formula	method	remark	density (d) [g/cm3]
La₀.₆₇Ga₀.₃Ta₀.₀₃O₁.₅₃ glass	ML-r2SCAN+rVV10	a learned potential made the glass	6.1
non-crystalline Fe₀.₆₂P₀.₁₈Ta₀.₁₁W₀.₀₉	ML-DFT-r2SCAN	a learned potential made the glass	10.0
non-crystalline Co₀.₇₁Ta₀.₁₄B₀.₁Nb₀.₀₅	ML-DFT-r2SCAN	a learned potential made the glass	10.5
Te₀.₈₃Ge₀.₁₂Sb₀.₀₅ glass	ML-r2SCAN+rVV10	a learned potential made the glass	5.6
Te₀.₅₂Ge₀.₄₄As₀.₀₄ glass	ML-r2SCAN+rVV10	a learned potential made the glass	5.4
amorphous Sb27As5Te33S35	ML-r2SCAN+rVV10	a learned potential made the glass	4.9
amorphous Fe58B17P25	ML-DFT-r2SCAN	a learned potential made the glass	6.4
Ge₀.₅₂Si₀.₂₄Te₀.₂₄ glass	ML-r2SCAN+rVV10	a learned potential made the glass	4.8
non-crystalline Fe₀.₇₆B₀.₁₃Ta₀.₁₁	ML-DFT-r2SCAN	a learned potential made the glass	9.1
Te₀.₆₄Ag₀.₃₆ glass	ML-r2SCAN+rVV10	a learned potential made the glass	7.1
LaLuOx glass (La:Lu = 82:18)	ML-r2SCAN+rVV10	a learned potential made the glass	6.7
Ge₀.₅₂Se₀.₃₃Sb₀.₁₅ glass	ML-r2SCAN+rVV10	a learned potential made the glass	5.1
amorphous Sn59Si41 oxide	ML-r2SCAN+rVV10	a learned potential made the glass	4.7
Se₀.₇₅Sb₀.₁₃Ge₀.₁₂ glass	ML-r2SCAN+rVV10	a learned potential made the glass	4.5
non-crystalline Fe₀.₈₂B₀.₁₁Sr₀.₀₄Y₀.₀₃	ML-DFT-r2SCAN	a learned potential made the glass	6.9
Te₀.₄₄Si₀.₃₂Ge₀.₂₄ glass	ML-r2SCAN+rVV10	a learned potential made the glass	4.6
silicon aluminum boron oxynitride glass (Si₀.₆₂Al₀.₂₇B₀.₁₁O₀.₇₂₄N₀.₇₂₄)	ML-r2SCAN+rVV10	a learned potential made the glass	2.8
Si₀.₄₉Y₀.₄₁Al₀.₁O₁.₇₅ glass	ML-r2SCAN+rVV10	a learned potential made the glass	3.7
As₀.₄Te₀.₃₂Ge₀.₂₈ glass	ML-r2SCAN+rVV10	a learned potential made the glass	5.2
Ti₀.₅₈Se₀.₂₃P₀.₁₃Sb₀.₀₆ glass	ML-r2SCAN+rVV10	a learned potential made the glass	5.0
boron yttrium silicon oxynitride glass (B₀.₅₂Y₀.₄₄Si₀.₀₄O₀.₆₀₈N₀.₆₀₈)	ML-r2SCAN+rVV10	a learned potential made the glass	3.9
Te₀.₇₈Al₀.₁₆Ge₀.₀₆ glass	ML-r2SCAN+rVV10	a learned potential made the glass	5.2
non-crystalline Co₀.₇₄Fe₀.₁₈Hf₀.₀₈	ML-DFT-r2SCAN	a learned potential made the glass	9.5
non-crystalline Ti₀.₃₇Si₀.₃₅Ni₀.₂₈	ML-DFT-r2SCAN	a learned potential made the glass	5.4